Estimates for ideal, clean interfaces

* V-terminated cubic perovskite-type SrVO3(001)/Ca(001) interface: estimated r2SCAN+rVV10 (remark: this method has passed no lab check, and failed one on pairs that react) separation work 2.35 J m-2